ML-r2SCAN meta-GGA predicts that Ca2FeAu4Zn3 (#115) has an ε_2^inter(0.75 eV) of 65.

ML-r2SCAN meta-GGA predicts that PdMg2S3 (P63/mcm) has an ε_2^inter(0.75 eV) of 6.

ML-r2SCAN meta-GGA gives ZrAgSbO (#129) an ε_2^inter(0.75 eV) of 12.

ML-r2SCAN meta-GGA predicts that Mo4Ir (#87) has an ε_2^inter(0.75 eV) of 72.

ML-r2SCAN meta-GGA gives InRh2Si2 (I4/mmm) an ε_2^inter(0.75 eV) of 33.

ML-r2SCAN+rVV10 gives YCuNiS4 (#91) an ε_2^inter(0.75 eV) of 18.

ML-r2SCAN meta-GGA gives Zr3NiAl2C (#227) an ε_2^inter(0.75 eV) of 46.

ML-r2SCAN meta-GGA gives Sc3Cu4Ga2 (#12) an ε_2^inter(0.75 eV) of 49.

ML-r2SCAN meta-GGA predicts that Co3Si5 (#164) has an ε_2^inter(0.75 eV) of 20.

ML-r2SCAN meta-GGA predicts that Hf3PdAl2 (#194) has an ε_2^inter(0.75 eV) of 46.

ML-r2SCAN meta-GGA predicts that ErRhPt3 (#12) has an ε_2^inter(0.75 eV) of 70.

ML-r2SCAN meta-GGA predicts that Ag6RhF8 (R-3m) has an ε_2^inter(0.75 eV) of 1.0.

ML-r2SCAN meta-GGA predicts that Mg3Sc3Ga9Pd5Au2 (#71) has an ε_2^inter(0.75 eV) of 53.

ML-r2SCAN meta-GGA predicts that Cu5GeSb (P4/mmm) has an ε_2^inter(0.75 eV) of 30.

ML-r2SCAN+rVV10 gives BPd3AuSe (Amm2) an ε_2^inter(0.75 eV) of 31.

ML-r2SCAN meta-GGA gives Ba3Sr3Ta2Fe7Ag3Au3 (P3m1) an ε_2^inter(0.75 eV) of 35.